crystal & symmetry & functional & plasma energy [eV] \\
\hline
BaRh$_3$B$_2$ & P6/mmm, #191 & ML-DFT-r2SCAN & 3.9 \\